MgZrCl6 (magnesium zirconium chloride) in R-3, (0001) surface plane
functional: ML-r2SCAN+rVV10
ionization energy: 8.3 eV